# Neural-network predictions for materials that may not exist (not simulated directly)

- Cr2TiAs3 (P63/mmc, hexagonal): ML-DFT (r2SCAN) ρλ along the worst axis 56 ×10⁻¹⁶ Ω m²